Predictions of a model fitted to DFT for known or invented materials (not calculations):

* melt-quenched amorphous Ge<sub>9</sub>Si<sub>4</sub>As<sub>30</sub>Se<sub>57</sub>: ML-HSE06 hybrid DFT (remark: a learned potential made the glass) estimated gap without tail states 2.28 eV
* melt-quenched amorphous 48.3MgO·27SiO<sub>2</sub>·12.4Al<sub>2</sub>O<sub>3</sub>·12.4TiO<sub>2</sub>: ML-r2SCAN meta-GGA (remark: a learned potential made the glass) estimated gap with tail states 3.46 eV
* amorphous Ta52Si39Y9 oxide: ML-HSE06 hybrid DFT (remark: a learned potential made the glass) estimated gap with tail states 4.95 eV
* melt-quenched amorphous 63GeO<sub>2</sub>·28.3MgO·8.7Ta<sub>2</sub>O<sub>5</sub>: ML-r2SCAN meta-GGA (remark: a learned potential made the glass) estimated gap with tail states 3.69 eV